# Predictions of a model fitted to DFT for materials that may not exist (not simulated directly)

formula & space group & method & ε$_2$^inter(1.5 eV) \\
\hline
monoclinic Ca$_2$Au$_7$Zn$_2$ & C2/m & ML-r2SCAN & 19.8 \\
orthorhombic Sr$_3$Au$_2$In$_9$ & Immm & ML-r2SCAN & 33.1 \\
monoclinic La$_2$AuGe & P2$_1$/m & ML-r2SCAN & 18.9 \\
Sm3V3Ga6Re4W & I4mm & ML-r2SCAN & 28.8 \\
orthorhombic Y$_4$In$_7$CoNi$_7$Sn$_{11}$ & Amm2 & ML-r2SCAN & 30.3 \\
Ti2Co2Al & P4/mbm & ML-r2SCAN & 29.9 \\
orthorhombic La$_7$Al$_3$Ir$_6$Pd$_4$Pt$_2$ & Pnma & ML-r2SCAN & 27.3 \\
monoclinic NiPd$_3$Au$_6$ & C2/m & ML-r2SCAN & 25.1 \\
tetragonal RuNiAs & P4/nmm & ML-r2SCAN & 25.4 \\
Pd5Ru2Ge2 & C2/m & ML-r2SCAN & 34.6 \\
orthorhombic NbRuIrPt & Pmmm & ML-r2SCAN & 39.8 \\
tetragonal Ga$_2$Sb$_2$RhAu$_4$ & I4/mmm & ML-r2SCAN & 27.6 \\
Ru5Sb6 & Immm & ML-r2SCAN & 17.4 \\
orthorhombic Ti$_8$Nb$_{18}$In$_6$Mo$_9$ & Imm2 & ML-r2SCAN & 33.8 \\
tetragonal Y$_8$VCo$_2$Se$_6$ & P4/mmm & ML-r²SCAN+rVV10 & 9.9 \\
orthorhombic MgSbTe$_4$Pd$_5$Pt$_2$ & Imma & ML-r2SCAN & 22.9 \\
Y3Mg3IrAl2 & C2/m & ML-r2SCAN & 21.7 \\
orthorhombic NbTcCo & Fddd & ML-r2SCAN & 45.7 \\
Sc3Mg2 & P4/mbm & ML-r2SCAN & 16.0 \\
MnRuGa2 & P-6 & ML-r2SCAN & 25.3 \\
DyZn3B2 & P6/mmm & ML-r2SCAN & 16.0 \\
cubic LaY$_9$Mg$_{27}$Al$_{28}$ & F$\bar{4}$3m & ML-r2SCAN & 40.4 \\
Ag8OS5 & F-43m & ML-r2SCAN & 3.95 \\
Y6P2Se3S & C2/m & ML-r²SCAN+rVV10 & 4.66 \\